Rough figures, taken from calculations and perturbed at random

| formula | space group | case | functional | result |
|---|---|---|---|---|
| 4H-SiC | - | Ge on Si's site next to interstitial O | approximate HSE06 | complex binding energy for total charge 0 0.14 eV |
| HfO2 | P21/c | argon migration by the interstitial mechanism, monoclinic, charge 0 | approximate r2SCAN | diffusion barrier (within the (1 0 0) plane) 2.7 eV |